Calculated results with some random noise added

| Crystal | Space group | Case | Method | Remark | Result |
|---|---|---|---|---|---|
| InP | - | nearest-neighbor Vac_P–Mg_In pair | approximate HSE06 hybrid DFT | - | (2+/0) thermodynamic transition level above the valence band edge 0.69 eV |
| 2H-MoS2 | P63/mmc | Se on S's site next to a vacancy of S | approximate HSE06 hybrid DFT | Se_S–v_S(-1) has its parts in two layers | E_bind for Se_S⁰ + Vac_S⁻ ⇌ (Se_S-Vac_S)⁻ (positive means attraction) -0.39 eV |